Predictions of a model fitted to DFT for real and hypothetical materials (not calculations)

Task: estimate the ML-HSE06 result for tetragonal Mn₁₂Al₃V₄Si₂Pt in No. 82.
Answer: predicted band gap 0.0 eV

Task: estimate the ML-HSE06 result for LiZn2BS4 in Pmc21.
Answer: predicted band gap 4.1 eV

Task: estimate the ML-HSE06 result for trigonal K₂TlInCl₄ in No. 163.
Answer: predicted band gap 3.8 eV

Task: estimate the ML-DD-r²SCANH with spin-orbit coupling result for tetragonal Ba₃CuScZrO₇ in No. 129.
Answer: predicted band gap 4.1 eV

Task: estimate the ML-PBE0 result for rhombohedral CrGdN₂ in No. 166.
Answer: predicted band gap 2.0 eV

Task: estimate the ML-HSE06 result for triclinic C₂₂H₂₀N₂O₁₈U₂ in No. 2.
Answer: predicted band gap 3.6 eV

Q: What does ML-HSE06 give for monoclinic Sn₂TaO₂(PO₄)₂ in No. 12?
A: The predicted band gap is 2.7 eV.

Q: What does ML-HSE06 give for Zn5HfO4(BO3)2 in P3?
A: The predicted band gap is 4.3 eV.

Q: What does ML-HSE06 give for orthorhombic Sr₂Nb₂O₇ (strontium pyroniobate) in No. 62?
A: The predicted band gap is 4.0 eV.

Task: estimate the ML-HSE06 result for CaNi4Sn2 in I4/mcm.
Answer: predicted band gap 0.0 eV

Q: What does ML-GW (G0W0@r²SCAN) give for monoclinic AgPt₂S₃ in No. 12?
A: The predicted band gap is 0.7 eV.

Task: estimate the ML-HSE06 result for orthorhombic SrBeGeO₄ in No. 33.
Answer: predicted band gap 5.9 eV

Q: What does ML-HSE06 give for CaSc2PuO6 in P21/c?
A: The predicted band gap is 3.2 eV.

Q: What does ML-HSE06 give for monoclinic LiPoO₂Br in No. 11?
A: The predicted band gap is 4.1 eV.

Q: What does ML-HSE06 give for tetragonal CdZn₂SbI₃ in No. 119?
A: The predicted band gap is 1.9 eV.

Task: estimate the ML-HSE06 result for hexagonal TmCoSn in No. 194 (remark: 4f levels left out).
Answer: predicted band gap 0.0 eV